# Learned estimates of DFT results (not simulated directly)

the Mg-Pd-Bi compound MgPdBi (P6$_3$/mmc, #194) was studied in ML-r2SCAN+rVV10, where its shear modulus equals 17 GPa.

Zr diffusing interstitially in zirconium nickel silicide (ZrNi$_2$Si$_3$) (I4/mmm, #139) (path: the easiest) was studied in ML-r2SCAN on a learned potential's paths, where its migration barrier equals 1.6 eV.

Within ML-r2SCAN on a learned potential's paths, Pd vacancy hopping in Pd-Ga-Sn compound Pd$_8$GaSn$_2$ (P4/mmm, #123) (path: the easiest) is found to have a migration barrier of 0.9 eV.

amorphous InHfO$_x$ (In:Hf = 67:33) was studied in ML-r2SCAN+rVV10 (remark: a learned potential made the glass), where its Young's modulus equals 117 GPa.

Co on Al's site in AlN (Fm-3m) was studied in ML-r2SCAN with HSE06 band edges (remark: further charges may be stable), where its transition level above valence band (0/-1) equals 1.8 eV.

Within ML-HSE06, Cs$_2$MgN$_4$H$_8$ (I-4, #82) is found to have an electronic permittivity of 2.7.

Within ML-r2SCAN+rVV10, AlGeS$_3$ (P-31m, #162) is found to have a mean lattice thermal conductivity with one isotope of each element at 300 K by the Boltzmann equation in r2SCAN of 11 W/(m K).

Within an ML model of the study of a defect (r2SCAN, against HSE06's band edges, with one trapped carrier's self-interaction removed), substitutional Cu on the Cd site (CuCd) in Zn$_4$CdSe$_4$S (Imm2, #44) (remark: further charges may be stable) is found to have a defect's formation energy in mid-gap, under the growth that favours it of 0.2 eV.

Within an ML model of the study of adsorption in HSE06+D4 (starting from r2SCAN's structures), the (110) surface plane of cobalt silicide (CoSi$_2$) (Fm-3m, #225) is found to have an adsorption energy of F by HSE06+D4 of -1.1 eV.

amorphous SiAlGeO$_x$ (Si:Al:Ge = 61:26:13) was studied in ML-r2SCAN+rVV10 (remark: a learned potential made the glass), where its Young's modulus equals 70 GPa.

Within ML-HSE06, Ga$_2$BeGe$_2$O$_8$ (P-4b2, #117) is found to have an electronic permittivity of 3.4.

Within ML-r2SCAN+rVV10, a film of hexagonal Mg (10-10) on cubic SnF$_3$ (100) (remark: this method failed a lab check) is found to have a work of separation of 1.4 J/m².

Within ML-r2SCAN+rVV10, the RhTe$_2$–single-layer phosphorene interface is found to have a unrelaxed work of separation of 0.3 J/m².

The (01-12) surface plane of Sr-Ca-Mg compound Sr$_2$CaMg$_9$ (R-3m, #166) was studied in ML-RPBE, where its adsorption energy of H by RPBE equals -0.4 eV.

The (100) surface plane of potassium thorium sulfide (K$_2$ThS$_3$) (C2/m, #12) (from the bulk band edges) was studied in ML-HSE06, where its ionization potential equals 4.9 eV.

Within ML-r2SCAN+rVV10 with HSE06 band edges, the orthorhombic LaRh (010)/tetragonal InGaAs$_2$ (112) [zincblende (110)] interface (remark: this method failed a lab check) is found to have an electron barrier of 0.1 eV.